Machine-learning estimates, not calculations

- Pm-3m ErMg(110) on P4/nmm CaHCl(001): ML-estimated r2SCAN+rVV10 (remark: this method failed a lab check: work of separation) work of separation (WoS) 0.4 J/m²
- IrO2(100)/HgCdTe2(112) [zincblende (110)] junction: ML-estimated r2SCAN+rVV10 (remark: this method failed a lab check: work of separation) work of separation (WoS) 1.2 J/m²